According to an ML model of a dielectric-dependent hybrid+SOC, LaGa0.5Sc0.5O3/BaZrO3 on SrZr0.5Sn0.5O3(001) (remark: this method failed a lab check) has an electron barrier from the first layer into the second of -1.55 eV.

At the ML model of a dielectric-dependent hybrid+SOC level, the Ba0.5Pb0.5Hf0.75Sn0.25O3/YScO3 interface, (001) orientation, at the in-plane lattice constant of LaScO3 (remark: this method failed a lab check) shows an electron barrier from the first layer into the second of 1.91 eV.

At the ML model of a dielectric-dependent hybrid+SOC level, KNbO3/Ba0.5Ca0.5TiO3 on SrTiO3(001) (remark: this method failed a lab check) shows an electron barrier from the first layer into the second of 0.68 eV.

According to an ML model of a dielectric-dependent hybrid+SOC, the β-Al2O3/β-Al1.25In0.25Ga0.5O3 interface, (010) orientation, at the in-plane lattice constant of β-Ga2O3 (remark: this method failed a lab check) has an electron barrier from the first layer into the second of -1.26 eV.

At the ML model of a dielectric-dependent hybrid+SOC level, YInO3/BaZr0.75Sn0.25O3 on BaSnO3(001) (remark: this method failed a lab check) shows an electron barrier from the first layer into the second of 0.71 eV.

According to an ML model of a dielectric-dependent hybrid+SOC, the β-Al1.5Ga0.5O3/β-Al0.75In0.5Ga0.75O3 interface, (010) orientation, at the in-plane lattice constant of β-Al1.5Ga0.5O3 (remark: this method failed a lab check) has an electron barrier from the first layer into the second of -1.77 eV.

According to an ML model of a dielectric-dependent hybrid+SOC, the Ca0.5Pb0.5Hf0.25Sn0.75O3/KTaO3 interface, (001) orientation, at the in-plane lattice constant of YLuO3 (remark: this method failed a lab check) has an electron barrier from the first layer into the second of -1.12 eV.

According to an ML model of a dielectric-dependent hybrid+SOC, the Ba0.5Pb0.5Hf0.75Ti0.25O3/NaSbO3 interface, (001) orientation, at the in-plane lattice constant of YScO3 (remark: this method failed a lab check) has an electron barrier from the first layer into the second of -1.82 eV.